Estimates, from a fitted model

# ML-estimated band gap [electron volts]; ML-estimated thermal conductivity [W/(m K)]; ML-estimated electronic dielectric constant; ML-estimated Debye temperature [K]; ML-estimated elastic modulus [GPa]
Cs0.67Rb0.33Cl 8.02 0.75 2.51 166 23
Ag2.76Mg0.24Te2Au 0.56 0.240 13.8 138 34
Ti0.75Ru0.25O2 1.32 4.17 7.4 646 250
LaYbTa3V3O18 2.80 2.28 4.13 362 110
ZnIn3Bi2Te2 0.28 0.78 17.9 146 41
K2LaAgI4.57Br1.43 3.30 0.323 3.76 121 18
Cu0.7Cs0.3In5S8 1.65 1.50 6.3 239 57
MnSe0.43Te0.57O4 2.80 2.46 3.51 361 80